## TiInLa in Imm2
ML-r2SCAN results
plasma frequency: 1.59 eV

## Ga₅Mo₄O in P-4m2
ML-r2SCAN results
estimated band gap: 0.00 eV

## Y₄Sb₃Se in R-3m
ML-HSE06 results
estimated band gap: 0.00 eV

## LaTiCu₂SbRh₂ in P4mm
ML-r2SCAN, quasi-harmonic to first order results
mean linear thermal expansion at 300 K by r2SCAN: 11.5 10⁻⁶/K

## hafnium(IV) carbide (HfC) in Fm-3m, (1 0 0) surface plane
an ML model of the study of adsorption in HSE06 (starting from r2SCAN's structures) results
adsorption energy of N by HSE06: 0.13 eV

## Ca₂SrTe₃ (10-11) in P-3m1, from the bulk band edges
ML-HSE06 results
ionization potential: 4.75 eV

## BaCaH4 in Pnma
ML-r2SCAN results
mean electron mass: 0.81 electron masses

## Y₅O₇ in Pc, neutral V(Y) center, under yttrium-rich conditions
ML-r2SCAN results
defect formation energy: 2.61 eV